# Properties predicted by machine learning for known or invented materials

With ML-r2SCAN+rVV10, we obtain for a Zr(0001) coating on monoclinic tungsten trioxide-type WO3(001) (remark: this method failed a lab check) a separation work of 3.73 J m-2.

With ML-r2SCAN+U and HSE06, we obtain for BiSmNpO6 in P42nm a static εr of 23.7.

With ML-r2SCAN+rVV10 with HSE06 band edges, we obtain for N on Se's site in AgInTe2Se6 in P21/m (in the growth that favours it most) (remark: further charges may be stable) an E_form (EF at midgap) of 2.91 eV.

With ML-DFT (r2SCAN), we obtain for Au3In on Ge(001) an interface energy of 0.46 J m-2.

Calculations on (H3O)2HfF6 in P-3m1 with ML-r2SCAN+rVV10 yield an effective mass of electrons of 2.8 m0.

With ML-DFT (r2SCAN), we obtain for Mg in dilute solid solution in molybdenum in Im-3m an enthalpy of dissolution of the solute from its elemental form of 0.80 eV.

Calculations on AlInAs2(100) [zincblende (110)] with a PdTe(10-10) overlayer with ML-r2SCAN+rVV10 with HSE06 band edges (remark: this method failed a lab check) yield a ΦBn of 0.77 eV.

Calculations on C18H10Br2O2Mn2 in P-1 with ML-r2SCAN+rVV10 yield a hole mass of 23.3 m0.

Calculations on monolayer MoS2 on Ta(100) with ML-r2SCAN+rVV10 yield an energy per unit area to separate the interface into unrelaxed slabs of 3.34 J m-2.

Calculations on the (001) surface of Pb2O(OH)I in C2/m with ML-r2SCAN+rVV10 yield an E_vac − E_VBM of 5.98 eV.

With ML-DFT (r2SCAN), we obtain for the crystalline V3Ru–a-Al2O3 interface (remark: a learned potential made the glass; this method failed a lab check) a metal gate effective work function of 4.13 eV.

With ML-DFT (r2SCAN), we obtain for SrSc2TiS6 in I4/mmm a hole mass of 0.54 m0.